Estimates, from a fitted model

Table. ML-estimated Debye temperature [kelvin].
Cu0.98Ir0.02: 342
Hg0.1Zn7.9Ni5: 368
Mg8GePt4: 290
Pb0.4Sn0.4Se0.6Te0.6: 150
Pb0.4Sn0.7Se0.3Te0.6: 173
Sn0.9Ge0.1SiS3: 232
Sn0.1Pb0.9Bi4S7: 192
HoIn2Te4: 162
HfTi2: 286
LaSr0.59Ba0.41MnO4: 401
Zr0.96Sc0.04 (P63/mmc): 278
Au0.63Pd0.37Te2: 179
Y2Fe12P7 (P-6): 489
Rb2ZnFe2Br8: 141
Li2Ge3C: 339
Ba0.88Sr0.12Pb3: 130
Ni0.85V1.8La0.2Se4: 273
Mg3CrFe2: 371
BaHfTa4Ge2S15: 249
FeAs1.6Se0.4: 438
Ca2Al6P5 (I4/mmm, no. 139): 467
YPd0.11In1.89: 239
DyInNi: 247
Ce3Ni2P6: 347
LaFe6Ge6: 432
Li3Pt2Se4 (Pnma, no. 62): 203
CaMn4Cu3Te12: 189
SiTc: 536
TaSe1.84Te0.16: 191
CaSi3Ni (I4mm, no. 107): 490
LiAgS: 273
GeMoAu: 282